Estimates for ideal, clean interfaces

ML-r2SCAN+rVV10 gives the pyrite-type palladium diantimonide (110)/A15 trichromium silicide (110) interface an interfacial work of separation of 3.84 J m⁻². ML-r2SCAN+rVV10 predicts that Pm-3m ThTe(100) on Pbam Ru5Si3(100) has an interfacial work of separation of 5.14 J m⁻². ML-r2SCAN+rVV10 predicts that the monoclinic lanthanum tantalate (100)/orthorhombic thallium fluoride (100) interface has an interfacial work of separation of 0.41 J m⁻². ML-r2SCAN+rVV10 gives the hexagonal tantalum disilicide (10-11)/wolframite-type zinc tungstate (010) interface (remark: this method failed a lab check: work of separation) an interfacial work of separation of 1.12 J m⁻².